Estimated by a model fitted to DFT

According to surrogate HSE06, Fe on Hf's site next to La on Zr's site in Hf0.5Zr0.5O2 in hafnia's polar orthorhombic form, with Hf and Zr in alternate (001) planes has a binding energy of the pair in charge state -5 of -0.19 eV.